1. V2PdO4 (space group Fd-3m, cubic): ML-r2SCAN, quasi-harmonic to first order direction-averaged linear expansion coefficient αL(300 K) computed with the r2SCAN functional 6.0 ppm/K
2. Na2MgPt2O6 (space group C2/m, monoclinic): ML-r2SCAN meta-GGA conduction-band effective mass 1.74 m_e
3. AgNbO3/Ba0.5Pb0.5Hf0.25Ti0.75O3 on CaTiO3(001): an ML model of a dielectric-dependent hybrid+SOC (remark: this method failed a lab check) band offset CBM(second layer) − CBM(first layer) 0.45 eV
4. Ti (space group P6_3/mmc, hexagonal), dilute limit of Nb doping: ML-r2SCAN meta-GGA solution energy relative to the elemental solute 0.39 eV
5. Ca29.9Al11.5B4.6O54 glass: ML-r2SCAN+rVV10 (remark: a learned potential made the glass) ΔE_form -3.16 eV atom⁻¹
6. Zn2In2HgSe6 (space group P4_3, tetragonal): ML-r2SCAN+rVV10 K0 40.1 GPa
7. KNbO3/PbHfO3 on Sr0.5Pb0.5TiO3(001): an ML model of a dielectric-dependent hybrid+SOC (remark: this method failed a lab check) band offset CBM(second layer) − CBM(first layer) 1.00 eV
8. Ga7Fe3CoPt7 (221) surface (space group Pm-3m, cubic): ML-r2SCAN meta-GGA workfunction 4.69 eV
9. NaPaBr6 (51-1) surface (space group C2/m, monoclinic), from the bulk band edges: ML-HSE06 hybrid DFT E_vac − E_VBM 7.87 eV
10. CaFeSnSb2(PO4)6 (space group R3, rhombohedral): ML-HSE06 hybrid DFT predicted band gap 1.47 eV
11. KNbO3/BaHf0.75Ti0.25O3 heterojunction, (001) orientation, at the in-plane lattice constant of LaGaO3: an ML model of a dielectric-dependent hybrid+SOC (remark: this method failed a lab check) band offset VBM(first layer) − VBM(second layer) 0.07 eV
12. C10H10F2O4S2 (space group P-1): ML-r2SCAN+rVV10 predicted band gap 3.87 eV